Surrogate-model predictions

ML-estimated DFT-r2SCAN predicts that interstitial Sn (Sn_{i}) diffusion in bixbyite indium oxide (q=+2) has a migration barrier of 1.5 eV. ML-estimated DFT-r2SCAN gives V_{Ge}-mediated P_{Ge} diffusion in germanium (q=0) a migration barrier of 1.37 eV. ML-predicted DFT-HSE06 gives a Ca–Sr defect pair (Ca_{Hf}–Sr_{Hf}) in HZO (Pc, monoclinic) (ordered alloy structure) a binding energy of the complex (EF at the CBM, isolated defects minus complex) of -0.62 eV. ML-predicted DFT-HSE06 gives a Cu–O defect pair (Cu_{i}–O_{i}) in low quartz (silica) a binding energy of the complex ((Cu_{i}-O_{i})^{0} from Cu_{i}^{1+} + O_{i}^{1-}, isolated defects minus complex) of 2.44 eV.